Estimates for ideal, clean interfaces

ML-r2SCAN+rVV10 run on film of Ca(110) on AlInN2(010) [wurtzite (10-10)] (remark: this method failed a lab check: work of separation) finished: separation work = 2.61 J m-2
ML-r2SCAN+rVV10 run on film of Ti3InN(111) on YPt3(110) finished: separation work = 4.81 J m-2
ML-r2SCAN+rVV10 run on P63/mmc Os(10-10) on R-3m RbLuS2(10-14) (remark: this method failed a lab check: work of separation) finished: separation work = 1.74 J m-2
ML-r2SCAN+rVV10 run on film of AcH2(111) on YGa2(11-20) finished: separation work = 1.96 J m-2
ML-r2SCAN+rVV10 run on film of VIr3(110) on Nb3Sn(110) finished: separation work = 5.93 J m-2
ML-r2SCAN+rVV10 run on Rh(001) on Mo-ended Mo3Si(001) (A15 structure) (remark: this method has passed no lab check, and failed one on pairs that react) finished: ideal work of separation (W_sep) = 5.42 J m-2
ML-r2SCAN+rVV10 run on film of AuZn(100) on K3As(0001) (remark: this method failed a lab check: work of separation) finished: separation work = 1.07 J m-2
ML-r2SCAN+rVV10 run on Pm-3m HoMg(100) on C2/m TaAs2(20-1) finished: separation work = 3.11 J m-2
ML-r2SCAN+rVV10 run on film of Pt(110) on LiBr(110) (remark: this method failed a lab check: work of separation) finished: separation work = 0.94 J m-2
ML-r2SCAN+rVV10 run on film of Ti5Al2C3(0001) on zinc-blende BN(111)A (remark: this method failed a lab check: work of separation) finished: separation work = 4.5 J m-2
ML-r2SCAN+rVV10 run on film of TiAl3(112) on YSi(001) finished: separation work = 1.96 J m-2
ML-r2SCAN+rVV10 run on film of SnSe(100) (Pnma) on KN3(100) finished: separation work = 0.25 J m-2